Within ML-hybrid DFT (HSE06), a (10-12)-oriented BaThN2 surface [P6_3/mmc] (from the bulk band edges) is found to have a valence band maximum below the vacuum level of 2.60 eV.
Within ML-DFT (r2SCAN), a (10-1)-oriented GaHf2O4 surface [P2_1/c] is found to have an E_surf of 0.93 J m⁻².
Y2AgZn3 [Fmmm] was studied in ML-DFT (r2SCAN), where its intraband plasma frequency equals 4.54 eV.
Nb3VTe8 [P-6m2] was studied in ML-r2SCAN+rVV10 (remark: without LO-TO splitting), where its ω_max(Γ) equals 278 1/cm.
Rb4CaPu3O12 [Im-3m] was studied in ML-DFT (r2SCAN), where its mh* equals 2.44 m0.
CaPb2O2N2 [C2/m] was studied in ML-r2SCAN+rVV10, where its G equals 23.8 GPa.
Within ML-DFT (r2SCAN), β-dimolybdenum nitride is found to have an intraband plasma frequency of 5.18 eV.
Na8HfSb4 [Fd-3m] was studied in ML-r2SCAN+rVV10, where its predicted band-gap energy equals 1.64 eV.
Within ML-DFT (r2SCAN), La3MnNi2AsP3Pd4 [C2/m] is found to have a G of 48.6 GPa.
Within ML-HSE06+SOC, GaAs0.9375P0.0625/In0.0625Al0.4375Ga0.5As on GaAs(001) (remark: this method failed a lab check) is found to have a conduction band lineup (second layer measured from the first layer) of 0.29 eV.
Interstitial H in Si25C23 [P3m1] was studied in an ML model of the study of a defect (r2SCAN, against HSE06's band edges) (remark: further charges may be stable), where its mid-gap defect formation energy in the most favourable chemical-potential limit equals 2.33 eV.
amorphous Si68B15Al11Pb6 oxynitride with 21% N was studied in ML-r2SCAN+rVV10 (remark: a learned potential made the glass), where its elastic modulus equals 82 GPa.